Estimates for ideal, clean interfaces

Cmmm Nb5B6(010) on Pmmn Cu3Sn(100) by ML-r2SCAN+rVV10 → work of separation (WoS) 3.44 J/m²
VIr3(111)/PtSn2(111) by ML-r2SCAN+rVV10 → work of separation (WoS) 2.46 J/m²